Estimated by a model fitted to DFT

Compound	Space group	Case	Functional	Remark	Result
α-quartz SiO2	P3221	interstitial Cu immediately neighbouring P on the Si sublattice	surrogate HSE06	shallow levels aren't counted	+3/+2 transition level relative to the CBM (downward) 7.14 eV
hexagonal BN	-	first-neighbour pair formed by the Ca-on-B substitution and C on the B sublattice	estimated HSE06	shallow levels aren't counted	distance of the -1/-2 level below the conduction band 0.04 eV
m-HfO2	-	As on O's site next to a vacancy of O	estimated HSE06	shallow levels aren't counted	ε(+3/+1) measured down from the conduction band edge 3.72 eV
hexagonal La2O3	P-3m1	Nb-on-La substitution in the first coordination shell of a single Zr atom replacing La	surrogate HSE06	shallow levels aren't counted	-1/-2 transition level relative to the CBM (downward) 0.36 eV
zinc-blende ZnSe	-	substitutional B on the Zn site paired with the W-on-Zn substitution at nearest-neighbour distance	ML-estimated HSE06	shallow levels aren't counted	transition level below conduction band (+1/0) 0.44 eV
α-quartz GeO2	P3121	complex of Be at a Ge site and P replacing a Ge atom	ML-HSE06	shallow levels aren't counted	energy of the 0/-1 transition below the conduction band bottom 3.22 eV
4H-SiC	P63mc	Mg on C's site next to vanadium (V, which isn't a vacancy) on Si's site	ML-predicted HSE06	shallow levels aren't counted	Ec − ε(−1/−2) 0.51 eV
wurtzite GaN	-	Cl atom occupying a N site paired with substitutional Ge on the Ga sublattice	ML-HSE06	shallow levels aren't counted	distance of the +3/+1 level below the conduction band 1.11 eV
wurtzite AlN	-	As at a site normally held by Al as a nearest neighbour of the Se_N substitutional defect	ML-HSE06	shallow levels aren't counted	CBM-referenced depth of ε(+1/-1) 1.34 eV